Predictions of a model fitted to DFT for materials that may not exist (not simulated directly):

ML-r2SCAN+rVV10 run on amorphous Ge49Sb11Te18As22 (remark: a learned potential made the glass) finished: ρ = 5.42 g cm⁻³
ML-r²SCAN run on cubic Mo2TiV (space group F-43m, cubic) finished: predicted band gap Eg = 0.00 eV